Learned estimates of DFT results for real and hypothetical materials

Q: What does ML-DFT-r2SCAN give for Ti6NiAl2 (P-62m)?
A: The lowest plasmon is 16.1 eV.

Q: What does ML-DFT-r2SCAN give for YNiRhGa2 (P-31m)?
A: The lowest plasmon is 14.3 eV.

Task: estimate the ML-DFT-r2SCAN result for Ti₄Ni₃Pd (No. 6).
Answer: lowest plasmon 14.1 eV

Q: What does ML-DFT-r2SCAN give for V₁₂C₃N (No. 149)?
A: The lowest plasmon is 16.6 eV.